Machine-learning estimates, not calculations

Q: What does ML-predicted HSE06 give for the Re_Ga-V_Ga pair carrying total charge -2 in Ga2O3 (β-phase)?
A: The migration barrier is 2.84 eV.